Machine-learning estimates, not calculations

monoclinic ZrO2 in P21/c, vacancy of Zr next to interstitial Cr / surrogate HSE06 / complex binding energy (positive if bound) for (Va_Zr–Cr_i)′′′ formed from Va_Zr′′′′ + Cr_i•: 2.8 eV
ferroelectric orthorhombic HfO2, Mg dopant on a Hf site next to an O self-interstitial / surrogate HSE06 / complex binding energy (positive if bound) for (Mg_Hf–O_i)× formed from Mg_Hf× + O_i×: 1.59 eV
4H-SiC in P63mc, Au on C's site next to Se on Si's site / surrogate HSE06 / complex binding energy (positive if bound) for (Au_C–Se_Si)′ formed from Au_C′ + Se_Si×: 3.01 eV